Estimated by a model fitted to DFT

Within ML-predicted r2SCAN, sulfur diffusing interstitially in gallium arsenide (GaAs) (-2 charge state) is found to have a migration barrier of 1.09 eV.
A rhenium–hydrogen defect pair (Re_Hf–H_i) in monoclinic hafnium zirconium oxide (HfZrO4) (Pc) (ordered mixed crystal) was studied in surrogate HSE06, where its binding energy (positive if they attract) (Fermi level at the conduction band's bottom) equals -0.11 eV.
Within ML-HSE06, Sr on Ga's site next to interstitial Ga in β-Ga2O3 (C2/m) (remark: shallow levels aren't counted) is found to have a transition level above valence band (+2/0) of 4.03 eV.
Cu on Ti's site next to interstitial Cr in anatase TiO2 (I41/amd) was studied in ML-predicted HSE06, where its binding energy (positive if they attract) (Fermi level at mid-gap) equals 1.89 eV.
A nitrogen–tin defect pair (N_O–Sn_Hf) in monoclinic HfO2 was studied in ML-estimated HSE06 (remark: shallow levels aren't counted), where its transition level above valence band (+4/+3) equals 1.08 eV.
An arsenic–fluorine defect pair (As_O–F_i) in baddeleyite (ZrO2) was studied in ML-estimated HSE06 (remark: shallow levels aren't counted), where its transition level below conduction band (+2/+1) equals 2.75 eV.
Within ML-HSE06, a sulfur–manganese defect pair (S_C–Mn_i) in 4H-SiC (P63mc) is found to have a binding energy (positive if they attract) (S_C(+2) + Mn_i(0) → S_C–Mn_i(+2)) of -0.1 eV.
Within ML-estimated HSE06, a carbon–vacancy defect pair (C_O–Vac_O) in θ-Al2O3 (remark: shallow levels aren't counted) is found to have a transition level above valence band (+6/+5) of 0.53 eV.
Within ML-HSE06, F on Ge's site next to Ga on Ge's site in diamond-cubic Ge (Fd-3m) (remark: shallow levels aren't counted) is found to have a transition level above valence band (+1/0) of 0.39 eV.
Within ML-predicted HSE06, an yttrium–yttrium defect pair (Y_Ga–Y_Ga) in gallium nitride (GaN) is found to have a binding energy (positive if they attract) (Y_Ga(0) + Y_Ga(0) → Y_Ga–Y_Ga(0)) of -0.11 eV.
Within ML-estimated HSE06, a silicon–hydrogen defect pair (Si_In–H_i) in bixbyite In2O3 (Ia-3) is found to have a binding energy (positive if they attract) (Fermi level at the host's own trapped hole's level) of 0.3 eV.
A selenium–beryllium defect pair (Se_Si–Be_i) in Si was studied in ML-estimated HSE06, where its binding energy (positive if they attract) (Se_Si(+1) + Be_i(0) → Se_Si–Be_i(+1)) equals 0.79 eV.